Values estimated by a neural network for materials that may not exist.

Within ML-r2SCAN meta-GGA, PrRhMg5(113) surface (space group P4/mmm) is found to have a work function of 3.41 eV.

Within ML-r2SCAN meta-GGA, BaLa2Te6Pt3O8 (space group P-1) is found to have an electronic permittivity of 9.0.

Interstitial yttrium (Y_i) diffusion in Y3Sc5O12 (space group Ia-3d) (ion charge: 3, path: the easiest) was studied in ML-r²SCAN on a learned potential's paths, where its migration barrier equals 1.88 eV.

Within ML-r²SCAN+rVV10, amorphous Te74Al26 oxide (remark: a learned potential made the glass) is found to have a formation energy of -1.55 eV/atom.

Within ML-r²SCAN+rVV10 with HSE06 band edges, Fd-3m ZnAl2S4(100) on Pm-3m BaSnO3(110) is found to have a valence offset (film less substrate) of 1.64 eV.

Within ML-DFT (PBEsol), LaAl3Ge3 (space group P6_3/mmc) is found to have an estimated band gap of 0.00 eV.

PtNiH2 (space group Pmma) was studied in ML-r2SCAN meta-GGA, where its bulk modulus equals 187 GPa.

Interstitial silver (Ag_i) diffusion in Ag2ZnSiTe4 (space group I-42m) (ion charge: 1, path: the easiest) was studied in ML-r²SCAN+rVV10 on a learned potential's paths, where its migration barrier equals 0.18 eV.